Machine-learning estimates for materials that may not exist (not calculations):

According to ML-r²SCAN+rVV10, a (001)-oriented surface of monoclinic Rb2OHI (space group P2_1/m, no. 11) has a surface energy of 0.2 J/m2.

At the ML-r²SCAN level, PtRh on amorphous HfO2 with 2 O/nm² between them (remark: a learned potential made the glass) shows a unrelaxed work of separation of 1.9 J/m².